Estimated by a model fitted to DFT

{"compound": "P-3m1 Sc2C(0001)/R-3m B(10-11) junction", "method": "surrogate r²SCAN+rVV10", "remark": "this method failed a lab check: work of separation", "work of separation (WoS) [J m⁻²]": 4}
{"compound": "Fm-3m Cu(110)/I-42d CdGeAs2(101) junction", "method": "surrogate r²SCAN+rVV10", "remark": "this method failed a lab check: work of separation", "work of separation (WoS) [J m⁻²]": 1.71}
{"compound": "Pbcn MgTe2O5(001)/Fm-3m SrO(100) junction", "method": "surrogate r²SCAN+rVV10", "work of separation (WoS) [J m⁻²]": 0.49}
{"compound": "Fm-3m Pd(100)/F-43m GaAs(111)A junction", "method": "surrogate r²SCAN+rVV10", "remark": "this method failed a lab check: work of separation", "work of separation (WoS) [J m⁻²]": 2.52}
{"compound": "Fm-3m LaSb(100)/P4_2/mnm TiO2(100) junction", "method": "surrogate r²SCAN+rVV10", "remark": "this method failed a lab check: work of separation", "work of separation (WoS) [J m⁻²]": 1.07}
{"compound": "Ni(001) on Re-ended ReB2(0001) (rhenium diboride structure)", "method": "surrogate r²SCAN+rVV10", "remark": "this method has passed no lab check, and failed one on pairs that react", "interfacial cleavage energy [J m⁻²]": 5.6}
{"compound": "P4/mmm BaNb7O9(001)/Fddd SrN6(011) junction", "method": "surrogate r²SCAN+rVV10", "remark": "this method failed a lab check: work of separation", "work of separation (WoS) [J m⁻²]": 0.82}
{"compound": "Ama2 Sr2GeSe4(100)/Pbcn MgTe2O5(001) junction", "method": "surrogate r²SCAN+rVV10", "work of separation (WoS) [J m⁻²]": 0.76}
{"compound": "I4/mcm Zr2Si(001)/P4/mmm NbRu(101) junction", "method": "surrogate r²SCAN+rVV10", "work of separation (WoS) [J m⁻²]": 4.1}
{"compound": "Fm-3m TbAs(100)/I4_1/amd WB(001) junction", "method": "surrogate r²SCAN+rVV10", "work of separation (WoS) [J m⁻²]": 1.95}
{"compound": "P6/mmm NdGa2(10-12) on I-42d CuInSe2(110)", "method": "surrogate r²SCAN+rVV10", "remark": "this method failed a lab check: work of separation", "work of separation (WoS) [J m⁻²]": 1.69}
{"compound": "P6_3/mmc MnAs(10-10)/P6_3/mmc CuAlO2(10-10) junction", "method": "surrogate r²SCAN+rVV10", "remark": "this method failed a lab check: work of separation", "work of separation (WoS) [J m⁻²]": 0.61}